Machine-learning estimates, not calculations

Formula & Method & Remark & Work of separation [J/m²] \\
\hline
CsCl-type TiTc(100) deposited on trirutile-type MgTa$_2$O$_6$(100) & estimated r²SCAN+rVV10 & this method failed a lab check: work of separation & 1.92 \\
orthorhombic Nb$_2$C(100) deposited on orthorhombic ZnSiN$_2$(120) & estimated r²SCAN+rVV10 & this method failed a lab check: work of separation & 3.68 \\
rutile-type RuO$_2$(100) deposited on cubic LaNi$_2$(111) & estimated r²SCAN+rVV10 & - & 3.65 \\
monoclinic Nb$_2$Se(100) deposited on rhombohedral HgIn(10-14) & estimated r²SCAN+rVV10 & - & 1.44 \\
hexagonal LaZn$_5$(0001) deposited on palmierite-type Sr$_3$V$_2$O$_8$(0001) & estimated r²SCAN+rVV10 & this method failed a lab check: work of separation & 1.02 \\
R-3c CaCO3(0001) on F-43m LiZnN(110) & estimated r²SCAN+rVV10 & - & 0.76 \\
monoclinic Co$_2$Al$_9$(001) deposited on cubic NiAl(110) & estimated r²SCAN+rVV10 & - & 3.03 \\
orthorhombic Mg$_2$SiO$_4$(101) deposited on chalcopyrite MgGeP$_2$(001) & estimated r²SCAN+rVV10 & - & 1.39 \\